Estimates, from a fitted model

Columns: ML-estimated band gap [electron volts]; ML-estimated linear thermal expansion coefficient [ppm/K]; ML-estimated ΔH_f [eV/atom]; ML-estimated melting point [K]
In0.35Ga1.65O3 4.35, 6.1, -2.18, 1990
WAl₀.₄Te₁.₆ (tungsten aluminum telluride) 0.37, 10, -0.24, 1416
Ca2 Cl1 N1 3.05, 17, -1.81, 1780
Cs₄PbBr₅.₉H₀.₁ 3.90, 38, -1.73, 795
Ag1 K6 P1 S11 V2 1.68, 28, -1.10, 944
Ba1 La2 O14 S5 5.55, 17, -2.28, 976
Ag1 As2 S6 Sc1 1.72, 14, -0.63, 918
H2Ni6BrF3 2.29, 19, -0.87, 918
Sr₂NiH₆ (strontium nickel hydride) 1.58, 18, -0.47, 1109
Cs2AgBi0.89Sb0.11Br6 2.14, 25, -1.25, 819
Bi₀.₅₈Al₀.₄₂VO₄ (bismuth aluminum vanadium oxide) (space group I4₁/amd, tetragonal) 2.40, 7.3, -2.29, 1309
Lu₀.₇Sc₀.₃SbO₄ (space group I4₁/amd, tetragonal) 4.13, 6.2, -2.64, 2002
Cs12 Hg3 Mn2 S3 Se8 2.21, 26, -1.12, 943
BaPRb 1.27, 21, -0.84, 1155
GaAg₃As₂ (gallium silver arsenide) 0.36, 19, -0.07, 881
AlInP₁.₇As₀.₃ 2.22, 4.5, -0.52, 1505
Cr2 Cs15 Ge3 Sb13 0.63, 29, -0.49, 862
O24 P2 Se3 Sn7 Yb6 2.53, 7.5, -2.54, 1630
O1 S1 3.51, 31, -0.85, 289
Bi1.25Sb0.75Te0.85Se2.15 (space group R-3m) 0.24, 15, -0.24, 935
Li₀.₄ZnCu₁.₆SnS₄ (space group I-4, tetragonal) 1.57, 10, -0.68, 1203
Tb₃Nb₃Ni₂O₁₄ (terbium niobium nickel oxide) 2.86, 9, -2.99, 1953
Cs₃Sb₀.₂₄Bi₁.₇₆Cl₉ 3.02, 35, -1.62, 932
Ge₀.₁Pb₀.₉Se₀.₆₂S₀.₃₈ 0.36, 20, -0.48, 1156
As3 Er2 H5 O10 4.61, 16, -1.88, 854